Estimates, from a fitted model

Columns: ML-estimated formation enthalpy per atom [eV atom⁻¹]; ML-estimated T_m [K]; ML-estimated bulk modulus [GPa]
Pr3Co4Sn4 -0.50, 1457, 91
Rb4SrN2 -0.11, 756, 20.9
K6MgO7S -2.07, 1103, 40.8
AsHLi2S3 -0.74, 644, 19.3
BCo2Fe -0.25, 1540, 234
AgCl6Cs2Sc -2.13, 943, 26.9
Ho5Zn3 [P63/mcm] -0.34, 1207, 54
ClEr -1.78, 1387, 37.5
BF6Li3 -3.22, 675, 36.8
Ni3O4Sr [P4/mmm] -1.65, 1882, 125
GeS7Sb4 -0.30, 825, 30.1
Na0.7CoS0.02O1.98 [P63/mmc] -1.51, 1426, 106
Ag51Sc14 -0.20, 1284, 97
Br2H2MgO -1.49, 599, 20.9
H8MgO8Se -1.26, 536, 29.6
Y2(SeO4)3(H2O)9 -1.36, 597, 32.5
AgNaTe -0.60, 1060, 32.5
As2Cu2S7 -0.14, 697, 26.7
Y4Mg3OsBr13 -1.74, 1026, 24.9
Br18Cr7Zr2 -1.12, 922, 18.6
Co0.6LiS4Ti1.4 -1.30, 1201, 60
OZn2 -0.97, 1158, 79
Dy2O7Pt2 -2.24, 2047, 217
InN6 0.58, 549, 23.3